These calculated values have been blurred a little, so none is exact

According to approximate HSE06, a substitutional vanadium impurity at the Si site next to interstitial C in 4H-silicon carbide in P6_3mc has a double donor level (+2/+1) above Ev of 1.06 eV.
According to approximate HSE06, the In_Ga-N_i pair in α-GaN has a +2/+1 ionization level above the VBM of -0.1 eV.
At the approximate HSE06 level, the La_Zr-Y_Hf complex in HfZrO4 in Pc (an ordered alloy) (remark: the host may rearrange around La_Zr–Y_Hf(+1); the host may rearrange around La_Zr(+1)) shows a binding energy (attraction positive) for La_Zr(+1) + Y_Hf(0) → La_Zr–Y_Hf(+1) of 0.79 eV.
According to approximate HSE06, F on the O site next to a Sr atom occupying a Hf site in monoclinic HfO2 (remark: the host may rearrange around F_O–Sr_Hf(+2); a lower state of F_O–Sr_Hf(+2) may be missing; the host may rearrange around Sr_Hf(+1)) has a binding energy (positive if they attract) (F_O(+1) + Sr_Hf(+1) → F_O–Sr_Hf(+2)) of 0.31 eV.
At the approximate HSE06 level, a single Zn atom replacing Al with C on the Al sublattice as its nearest neighbour in α-Al2O3 (remark: C_Al–Zn_Al(-6) has rearranged away from the named sites; the host may rearrange around C_Al–Zn_Al(-6); C_Al–Zn_Al(-6) may not be converged; the host may rearrange around C_Al(-3)) shows a binding energy (Fermi level at the conduction band's bottom) of 2.2 eV.
At the approximate HSE06 level, Hf on Ga's site next to Si on Ga's site in β-Ga2O3 in C2/m shows a neutral-state association energy of -0.16 eV.